Q: What does ML-r2SCAN give for PdMg$_{15}$S$_{16}$ (Im-3m, no. 229)?
A: The estimated direct gap E$_g$^dir is 1.06 eV.

Task: estimate the ML-HSE06 result for B$_{24}$H$_{22}$CuN$_4$O$_4$ (P-1, no. 2).
Answer: estimated direct gap E$_g$^dir 3.35 eV